Machine-learning estimates, not calculations

P6322 Ni3N(11-21) on P42/mnm MoO2(100) | ML-predicted r2SCAN+rVV10 | separation work: 1.5 J/m2
Cmcm Sr3Sn2O7(100) on P21/c NdS2(010) | ML-predicted r2SCAN+rVV10 | separation work: 0.9 J/m2
WP₂(021)/TiSb₂(101) stack | ML-predicted r2SCAN+rVV10 | separation work: 1.5 J/m2
CuTe(001)/LaSeF(101̄0) stack | ML-predicted r2SCAN+rVV10 (remark: this method failed a lab check: work of separation) | separation work: 0.3 J/m2
Pt(111) in contact with Al-terminated Ti₃AlC₂(0001) | ML-predicted r2SCAN+rVV10 (remark: this method has passed no lab check, and failed one on pairs that react) | ideal work of separation (W_sep): 4.9 J/m2
Pm-3n W(111) on P-3m1 TiSe2(0001) | ML-predicted r2SCAN+rVV10 | separation work: 2.6 J/m2
ZrPtGe(100)/HfS₃(001) stack | ML-predicted r2SCAN+rVV10 (remark: this method failed a lab check: work of separation) | separation work: 2.8 J/m2
KF(100)/SrZnF₄(001) stack | ML-predicted r2SCAN+rVV10 | separation work: 0.6 J/m2